# A fitted model's guesses for materials that may not exist (not calculations)

formula  space group  case  theory  vacuum work function [eV]
monoclinic La₈IrZn₂  C2/m, #12  (40-1) slab  ML-r2SCAN  2.80
monoclinic Sc₅Zr₄N₁₀  C2/m, #12  (11-1) slab  ML-r2SCAN  2.86
tetragonal LaTa₃Mg₄  I4/mmm, #139  (100) slab  ML-r2SCAN  3.54
orthorhombic Mg₂CoB₅  Cmcm, #63  (110) slab  ML-r2SCAN  4.08
monoclinic Ba₂Ca₂Ni₃N₅  C2/m, #12  (20-1) slab  ML-r2SCAN  2.16
MoIr2  Pnma  (101) surface  ML-r2SCAN  4.85
hexagonal SrAuSb  P6₃/mmc, #194  (10-10) slab  ML-r²SCAN+rVV10  3.27
trigonal Sc₅Zr₂Ta₃Pt₁₀  P-3m1, #164  (12-31) slab  ML-r2SCAN  3.83
YSc4ReNi6W2  C2/m  (31-1) surface  ML-PBEsol  3.83
orthorhombic Na₂SbSe₃  Pnma, #62  (010) slab  ML-r²SCAN+rVV10  4.64
monoclinic Ca₂PtAs₂  C2/m, #12  (001) slab  ML-r2SCAN  3.32
tetragonal MgCo₂Ga  I4/mmm, #139  (110) slab  ML-r2SCAN  3.93
rhombohedral Ti₃Cu₃Sb₄  R-3m, #166  (0001) slab  ML-r²SCAN+rVV10  4.55
tetragonal MgMnNi₂  P4/mmm, #123  (001) slab  ML-r2SCAN  3.41
V6WCr  Cmmm  (061) surface  ML-r2SCAN  4.13
tetragonal Co₂Ni₃  I4/mmm, #139  (411) slab  ML-r2SCAN  4.71
hexagonal TmAgSn  P6₃mc, #186  (10-10) slab  ML-r2SCAN  3.84
monoclinic LaZnO₂  P2₁/m, #11  (001) slab  ML-r2SCAN  3.46
orthorhombic Ti₄N₃  Cmmm, #65  (110) slab  ML-r2SCAN  3.90
orthorhombic Ca₆Au₅Ge  Cmmm, #65  (151) slab  ML-r2SCAN  2.90
rhombohedral La₆CoIr₂Pd  R3, #146  (01-12) slab  ML-r2SCAN  2.50
cubic U₂RuIr  Fm-3m, #225  (211) slab  ML-r2SCAN  3.27
orthorhombic BaAu₅Ga₃  Cmcm, #63  (111) slab  ML-r2SCAN  3.75
orthorhombic Ti₄SiC₂  Cmcm, #63  (100) slab  ML-r2SCAN  3.54